Machine-learning estimates, not calculations

pyrite-type PdAs<sub>2</sub>(100) on top of tetragonal AgAlSe<sub>2</sub>(101) by estimated r2SCAN+rVV10 (remark: this method failed a lab check: work of separation) => work of separation (WoS) 0.8 J/m2
orthorhombic V<sub>2</sub>B<sub>3</sub>(010) on top of B<sub>27</sub>-TiB(001) by estimated r2SCAN+rVV10 => work of separation (WoS) 6.8 J/m2
hexagonal MnBi(10-10) on top of rhombohedral KLaTe<sub>2</sub>(01-12) by estimated r2SCAN+rVV10 (remark: this method failed a lab check: work of separation) => work of separation (WoS) 0.5 J/m2
P63/mmc Tl(10-10) on Fm-3m Rh(100) by estimated r2SCAN+rVV10 => work of separation (WoS) 2.9 J/m2
Pm-3m TmTl(100) on P4/mmm SrNb4O6(001) by estimated r2SCAN+rVV10 => work of separation (WoS) 2.3 J/m2
I4/mcm Ta2Ni(211) on Pm-3m ThRh3(111) by estimated r2SCAN+rVV10 => work of separation (WoS) 4.9 J/m2
Heusler Co<sub>2</sub>FeGa(111) on top of orthorhombic ZrTe<sub>5</sub>(010) by estimated r2SCAN+rVV10 => work of separation (WoS) 1.6 J/m2
Pnma Ni2Ge(101) on Fm-3m Mg2Si(111) by estimated r2SCAN+rVV10 (remark: this method failed a lab check: work of separation) => work of separation (WoS) 1.9 J/m2